Approximate values from a learned model for materials that may not exist (not simulated directly)

- Hf9Ni4Ru8I3 (space group Pmm2): ML-r²SCAN solar absorptance of an opaque sample 49.8 %
- TaBe2 (space group P6/mmm): ML-r²SCAN solar absorptance of an opaque sample 41.5 %
- tetragonal La$_{8}$YMg$_{6}$Ag$_{3}$ (space group I4/mmm): ML-r²SCAN solar absorptance of an opaque sample 35.4 %
- La4PSe3 (space group R-3m): ML-r2SCAN+rVV10 solar absorptance of an opaque sample 51.3 %
- trigonal Sc$_{3}$Co$_{3}$B$_{6}$Ir$_{2}$Rh$_{4}$ (space group P3m1): ML-r²SCAN solar absorptance of an opaque sample 45.7 %
- TaIr3B4 (space group P63/m): ML-r²SCAN solar absorptance of an opaque sample 45.8 %
- hexagonal Mg$_{7}$Ti$_{6}$Fe$_{7}$ (space group P6/mmm): ML-r²SCAN solar absorptance of an opaque sample 40.1 %
- hexagonal Y$_{2}$CuAl$_{3}$ (space group P6$_{3}$/mmc): ML-r²SCAN solar absorptance of an opaque sample 41.9 %
- EuPdCuGa2 (space group I-4m2): ML-r²SCAN solar absorptance of an opaque sample 31.2 %
- tetragonal NaGdRu$_{3}$Si$_{2}$As (space group P4mm): ML-r²SCAN solar absorptance of an opaque sample 52.5 %
- hexagonal Hf$_{6}$PtSb$_{2}$ (space group P-62m): ML-r²SCAN solar absorptance of an opaque sample 44.3 %
- monoclinic La$_{2}$Mn$_{2}$C$_{3}$ (space group C2/m): ML-r²SCAN solar absorptance of an opaque sample 49.0 %